* Ge–As–Se glass (6 at.% Ge, 32 at.% As and 62 at.% Se): ML-r²SCAN+D3 (remark: a learned potential made the glass) per-atom formation energy -0.1 eV/atom